# A fitted model's guesses for possibly hypothetical materials

ML-r²SCAN run on HfNi2Ga on GaP(001) finished: interface energy = 0.6 J/m²
ML-r²SCAN run on Si (110) covered by Ca2In finished: interface energy = 0.2 J/m²
ML-r²SCAN run on SiGe (001) covered by V3B2 finished: interface energy = 1.4 J/m²
ML-r²SCAN run on NbSi2 on BeTe(110) finished: interface energy = 1.6 J/m²
ML-r²SCAN run on diamond (001) covered by TiP finished: interface energy = 4.0 J/m²
ML-r²SCAN run on Gd3Si5 on F-terminated diamond(001) finished: interface energy = -2.9 J/m²
ML-r²SCAN run on diamond (111) covered by Pt3In finished: interface energy = 3.8 J/m²
ML-r²SCAN run on AlN (000-1) covered by Zr3In finished: interface energy = 1.0 J/m²
ML-r²SCAN run on In2AsP (110) covered by ReO3 finished: interface energy = -0.9 J/m²
ML-r²SCAN run on Mo2N on 4H-SiC(0001) finished: interface energy = 1.1 J/m²
ML-r²SCAN run on AlGaN2 (000-1) covered by Pt3Te4 finished: interface energy = 2.0 J/m²
ML-r²SCAN run on Si (111) covered by Er5Si3, with interfacial Mg finished: interface energy = 0.5 J/m²
ML-r²SCAN run on Si (001) covered by W5Si3, with interfacial Mg finished: interface energy = 1.4 J/m²
ML-r²SCAN run on Ge (111) covered by ZrSi2 finished: interface energy = 0.6 J/m²
ML-r²SCAN run on InAs (110) covered by Hf5Ge3 finished: interface energy = 0.3 J/m²
ML-r²SCAN run on InAlP2 (110) covered by RhSi finished: interface energy = 1.2 J/m²
ML-r²SCAN run on ZnS (001) covered by YZn3 finished: interface energy = -0.4 J/m²
ML-r²SCAN run on BAs (001) covered by ScH2 finished: interface energy = 0.3 J/m²
ML-r²SCAN run on BAs (110) covered by Ti3Ir finished: interface energy = 0.2 J/m²
ML-r²SCAN run on Ta2Ni on ZnTe(110) finished: interface energy = 1.2 J/m²
ML-r²SCAN run on Ni3Sn4 on CdZnTe2(001) finished: interface energy = 0.8 J/m²
ML-r²SCAN run on SiGe (110) covered by ScGa3 finished: interface energy = 0.6 J/m²
ML-r²SCAN run on CdTe (110) covered by LaPb3 finished: interface energy = -0.4 J/m²
ML-r²SCAN run on SiGe (001) covered by Mo3Si finished: interface energy = 1.5 J/m²
ML-r²SCAN run on β-Ga2O3 (001) covered by Er finished: interface energy = -6.7 J/m²
ML-r²SCAN run on GaN (0001) covered by Zr3Si2 finished: interface energy = 0.0 J/m²
ML-r²SCAN run on InAs (001) covered by Ni3Sn4 finished: interface energy = 0.8 J/m²
ML-r²SCAN run on CdSe (0001) covered by LaIr5 finished: interface energy = -0.7 J/m²
ML-r²SCAN run on GaSb (110) covered by PdBi2 finished: interface energy = 0.5 J/m²
ML-r²SCAN run on InGaP2 (001) covered by TiC finished: interface energy = 0.4 J/m²
ML-r²SCAN run on CdS (10-10) covered by ZrSi2 finished: interface energy = -0.5 J/m²
ML-r²SCAN run on CdS (0001) covered by Ti3Ir finished: interface energy = -1.0 J/m²